Surrogate-model predictions

Calculations on orthorhombic Sr2Si (100)/rhombohedral Ga2O3 (10-11) with ML-estimated r2SCAN+rVV10 yield a work of separation (WoS) of 2.13 J m-2.
Calculations on cubic Pd3Sn (111)/cubic TlBr (110) with ML-estimated r2SCAN+rVV10 (remark: this method failed a lab check: work of separation) yield a work of separation (WoS) of 0.82 J m-2.
Calculations on hexagonal Dy (10-10)/tetragonal Y2BiO2 (101) with ML-estimated r2SCAN+rVV10 yield a work of separation (WoS) of 2.1 J m-2.
With ML-estimated r2SCAN+rVV10, we obtain for cubic V3Ge (111)/hexagonal InGaO3 (0001) (remark: this method failed a lab check: work of separation) a work of separation (WoS) of 2.79 J m-2.
With ML-estimated r2SCAN+rVV10, we obtain for orthorhombic Ag2BaSnSe4 (010)/cubic GaSb (111)B a work of separation (WoS) of 0.72 J m-2.
With ML-estimated r2SCAN+rVV10, we obtain for monoclinic CuAl (10-1)/cubic Na2Se (111) (remark: this method failed a lab check: work of separation) a work of separation (WoS) of 0.78 J m-2.
Calculations on the BaF2 (110)–Pb (001) interface with ML-estimated r2SCAN+rVV10 (remark: this method failed a lab check: a work of adhesion's change between two substrates) yield an interfacial cleavage energy of 0.27 J m-2.
Calculations on orthorhombic SrZrO3 (001)/monoclinic XeF4 (10-2) with ML-estimated r2SCAN+rVV10 yield a work of separation (WoS) of 2.81 J m-2.
Calculations on cubic CoSi (110)/cubic InP (100) with ML-estimated r2SCAN+rVV10 (remark: this method failed a lab check: work of separation) yield a work of separation (WoS) of 1.92 J m-2.
Calculations on cubic ScPd3 (100)/cubic Ba3SnO (111) with ML-estimated r2SCAN+rVV10 yield a work of separation (WoS) of 2.38 J m-2.
With ML-estimated r2SCAN+rVV10, we obtain for the KBr (001)–Cu (001) interface (remark: this method failed a lab check: a work of adhesion's change between two substrates) an interfacial cleavage energy of 0.44 J m-2.
Calculations on Pm-3m LaZn(110) on I4/mmm SrGa4(112) with ML-estimated r2SCAN+rVV10 yield a work of separation (WoS) of 1.74 J m-2.
Calculations on the Mo-terminated MoB2 (0001)–Pd (001) interface with ML-estimated r2SCAN+rVV10 (remark: this method has passed no lab check, and failed one on pairs that react) yield an interfacial cleavage energy of 5.04 J m-2.
Calculations on tetragonal PbClF (001)/cubic ZnSe (110) with ML-estimated r2SCAN+rVV10 yield a work of separation (WoS) of 0.23 J m-2.
Calculations on tetragonal YSi2 (103)/hexagonal BaAgP (0001) with ML-estimated r2SCAN+rVV10 (remark: this method failed a lab check: work of separation) yield a work of separation (WoS) of 0.63 J m-2.
Calculations on hcp Tl (10-10)/face-centered cubic Ni (111) with ML-estimated r2SCAN+rVV10 yield a work of separation (WoS) of 2.25 J m-2.
Calculations on fcc Pt (100)/orthorhombic Ni2Ge (001) with ML-estimated r2SCAN+rVV10 yield a work of separation (WoS) of 4.13 J m-2.
With ML-estimated r2SCAN+rVV10, we obtain for tetragonal SmSF (001)/monoclinic SrAl4O7 (110) a work of separation (WoS) of 1.14 J m-2.
With ML-estimated r2SCAN+rVV10, we obtain for Pnma CaTiO3(010) on Pnma YScO3(001) a work of separation (WoS) of 1.6 J m-2.
With ML-estimated r2SCAN+rVV10, we obtain for I4/mcm Ir3Si(001) on Cmcm Ta3N5(110) (remark: this method failed a lab check: work of separation) a work of separation (WoS) of 2.59 J m-2.
Calculations on Im-3m Nb(100) on P-6m2 MoP(10-11) with ML-estimated r2SCAN+rVV10 yield a work of separation (WoS) of 4.3 J m-2.
With ML-estimated r2SCAN+rVV10, we obtain for rhombohedral Ni3C (11-23)/tetragonal HfO2 (001) (remark: this method failed a lab check: work of separation) a work of separation (WoS) of 1.53 J m-2.
With ML-estimated r2SCAN+rVV10, we obtain for wurtz-stannite Cu2HgSiS4 (110)/α-ThSiO4 (110) a work of separation (WoS) of 0.63 J m-2.
Calculations on hexagonal Sc5Si3 (0001)/cubic CaF2 (111) with ML-estimated r2SCAN+rVV10 (remark: this method failed a lab check: work of separation) yield a work of separation (WoS) of 0.89 J m-2.